Machine-learning estimates, not calculations

{"compound": "W (100) (Pm-3n)/PmPo (100) (Fm-3m) stack", "method": "ML-estimated r²SCAN+rVV10", "work of separation [J/m^2]": 2.4}
{"compound": "Fe₃Al (111) (Fm-3m)/La₂O₂S (0001) (P-3m1) stack", "method": "ML-estimated r²SCAN+rVV10", "remark": "this method failed a lab check: work of separation", "work of separation [J/m^2]": 2.4}
{"compound": "MoO₂ (010) (P2₁/c)/Ni (111) (Fm-3m) stack", "method": "ML-estimated r²SCAN+rVV10", "work of separation [J/m^2]": 1.8}
{"compound": "TbHg (110) (Pm-3m)/LaN (100) (Fm-3m) stack", "method": "ML-estimated r²SCAN+rVV10", "remark": "this method failed a lab check: work of separation", "work of separation [J/m^2]": 1.6}
{"compound": "P4/mmm FePt(101) on Fm-3m MgS(100)", "method": "ML-estimated r²SCAN+rVV10", "remark": "this method failed a lab check: work of separation", "work of separation [J/m^2]": 0.9}
{"compound": "HfTe₃ (001) (P2₁/m)/YPd₃ (111) (Pm-3m) stack", "method": "ML-estimated r²SCAN+rVV10", "work of separation [J/m^2]": 1.5}
{"compound": "CoAl (110) (Pm-3m)/CaNb₂O₄ (011) (Pbcm) stack", "method": "ML-estimated r²SCAN+rVV10", "remark": "this method failed a lab check: work of separation", "work of separation [J/m^2]": 2}
{"compound": "Cr (110) bonded to B-terminated TiB₂ (0001)", "method": "ML-estimated r²SCAN+rVV10", "remark": "this method has passed no lab check, and failed one on pairs that react", "work of separation [J/m^2]": 5.5}
{"compound": "MoB (001) (I4₁/amd)/AgCu₂PS₄ (010) (Pmn2₁) stack", "method": "ML-estimated r²SCAN+rVV10", "remark": "this method failed a lab check: work of separation", "work of separation [J/m^2]": 1.5}
{"compound": "Ti₃AlN (110) (Pm-3m)/Sr₂SnS₄ (100) (Ama2) stack", "method": "ML-estimated r²SCAN+rVV10", "remark": "this method failed a lab check: work of separation", "work of separation [J/m^2]": 1.8}
{"compound": "Pmmn CuTe(001) on P2/c LuTaO4(010)", "method": "ML-estimated r²SCAN+rVV10", "remark": "this method failed a lab check: work of separation", "work of separation [J/m^2]": 0.2}
{"compound": "TiGa₃ (101) (I4/mmm)/Ho (0001) (P6₃/mmc) stack", "method": "ML-estimated r²SCAN+rVV10", "work of separation [J/m^2]": 3.1}
{"compound": "Ni (100) (Fm-3m)/FeP₂ (101) (Pnnm) stack", "method": "ML-estimated r²SCAN+rVV10", "remark": "this method failed a lab check: work of separation", "work of separation [J/m^2]": 4}
{"compound": "SrCN₂ (11-20) (R-3m)/BaTiO₃ (11-20) (R3m) stack", "method": "ML-estimated r²SCAN+rVV10", "work of separation [J/m^2]": 1}
{"compound": "Mn₂Au (110) (I4/mmm)/Ta (110) (Im-3m) stack", "method": "ML-estimated r²SCAN+rVV10", "work of separation [J/m^2]": 3.9}
{"compound": "Fm-3m ZrN(100) on P-4m2 CdZnTe2(100) [zincblende (110)]", "method": "ML-estimated r²SCAN+rVV10", "remark": "this method failed a lab check: work of separation", "work of separation [J/m^2]": 0.8}
{"compound": "Ru₅Si₃ (110) (Pbam)/InSb (110) (F-43m) stack", "method": "ML-estimated r²SCAN+rVV10", "remark": "this method failed a lab check: work of separation", "work of separation [J/m^2]": 2.4}
{"compound": "Zr₅Al₃C (0001) (P6₃/mcm)/TaGe₂ (0001) (P6₂22) stack", "method": "ML-estimated r²SCAN+rVV10", "work of separation [J/m^2]": 3.5}
{"compound": "TiAl (101) bonded to B-terminated W₂B (001)", "method": "ML-estimated r²SCAN+rVV10", "remark": "this method has passed no lab check, and failed one on pairs that react", "work of separation [J/m^2]": 4.4}
{"compound": "Im-3m Na(110) on P42/mnm TaO2(100)", "method": "ML-estimated r²SCAN+rVV10", "work of separation [J/m^2]": 1}
{"compound": "CuS₂ (110) (Pa-3)/Bi₂MoO₆ (100) (Pca2₁) stack", "method": "ML-estimated r²SCAN+rVV10", "remark": "this method failed a lab check: work of separation", "work of separation [J/m^2]": 0.4}
{"compound": "PtAl (111) (P2₁3)/Ca (111) (Fm-3m) stack", "method": "ML-estimated r²SCAN+rVV10", "work of separation [J/m^2]": 3.2}
{"compound": "Ag (001) bonded to Ta₃N₅ (110)", "method": "ML-estimated r²SCAN+rVV10", "remark": "this method failed its lab check", "work of separation [J/m^2]": 1.1}
{"compound": "Sc₂C (10-10) (P-3m1)/Rb₂PtS₂ (011) (Immm) stack", "method": "ML-estimated r²SCAN+rVV10", "remark": "this method failed a lab check: work of separation", "work of separation [J/m^2]": 1}
{"compound": "P4mm PbTiO3(100) on C2/m BiS2(10-1)", "method": "ML-estimated r²SCAN+rVV10", "work of separation [J/m^2]": 0.9}
{"compound": "HfS₂ (0001) (P-3m1)/WSe₂ (0001) (P6₃/mmc) stack", "method": "ML-estimated r²SCAN+rVV10", "work of separation [J/m^2]": 0.3}
{"compound": "NiSi (001) (Pnma)/TaP (001) (I4₁md) stack", "method": "ML-estimated r²SCAN+rVV10", "work of separation [J/m^2]": 4.5}
{"compound": "R-3c TeO3(10-11) on Pmc21 AlGaN2(010) [wurtzite (10-10)]", "method": "ML-estimated r²SCAN+rVV10", "work of separation [J/m^2]": 1.9}
{"compound": "R3m MoS2(0001) on Fd-3m Si(110)", "method": "ML-estimated r²SCAN+rVV10", "work of separation [J/m^2]": 0.4}
{"compound": "CuTe (001) (Pmmn)/SnS₂ (0001) (P-3m1) stack", "method": "ML-estimated r²SCAN+rVV10", "remark": "this method failed a lab check: work of separation", "work of separation [J/m^2]": 0.3}
{"compound": "Mn₂Au (001) (I4/mmm)/CaZn₂As₂ (10-11) (P-3m1) stack", "method": "ML-estimated r²SCAN+rVV10", "remark": "this method failed a lab check: work of separation", "work of separation [J/m^2]": 1.7}
{"compound": "TiC (100) (Fm-3m)/Ti₅Te₄ (110) (I4/m) stack", "method": "ML-estimated r²SCAN+rVV10", "work of separation [J/m^2]": 0.9}